{"formula": "CsO₄RbSe", "sg": "Cmme", "xc": "ML-r2SCAN + SOC", "spin splitting of the conduction band [meV]": 0.0}
{"formula": "Na4(BH4)3Br", "sg": "P-42m", "xc": "ML-r2SCAN + SOC", "spin splitting of the conduction band [meV]": 0.0}
{"formula": "K₄O₁₂SrU₃", "sg": "Cmcm", "xc": "ML-r2SCAN + SOC", "spin splitting of the conduction band [meV]": 0.0}
{"formula": "Ba3Dy2O6", "sg": "P1", "xc": "ML-r2SCAN + SOC", "spin splitting of the conduction band [meV]": 0.0}
{"formula": "BaI₈Pb₂Sr", "sg": "Pbcn", "xc": "ML-r2SCAN + SOC", "spin splitting of the conduction band [meV]": 0.0}
{"formula": "Al₂In₄O₁₂Sr₃", "sg": "P6₃/m", "xc": "ML-r2SCAN + SOC", "spin splitting of the conduction band [meV]": 0.0}
{"formula": "ScSF", "sg": "Pnma", "xc": "ML-r2SCAN + SOC", "spin splitting of the conduction band [meV]": 0.0}
{"formula": "O₄Ru₄S₃Se", "sg": "P2₁3", "xc": "ML-r2SCAN + SOC", "spin splitting of the conduction band [meV]": 0.4}
{"formula": "CsK3Se2", "sg": "Pmc21", "xc": "ML-r2SCAN + SOC", "spin splitting of the conduction band [meV]": 0.0}
{"formula": "FrLuMoO₈Se", "sg": "R3̄", "xc": "ML-r2SCAN + SOC", "spin splitting of the conduction band [meV]": 0.0}
{"formula": "Ca₁₁CuF₁₀O₁₄Si₃", "sg": "P2₁/m", "xc": "ML-r2SCAN + SOC", "spin splitting of the conduction band [meV]": 0.0}
{"formula": "LaTmSc2O6", "sg": "Pmc21", "xc": "ML-r2SCAN + SOC", "spin splitting of the conduction band [meV]": 0.4}